compound; space group; system; method; ΔE_N* (r2SCAN) [eV]
H3Au2; P63/mmc; (0001) surface; ML-r2SCAN; 1.90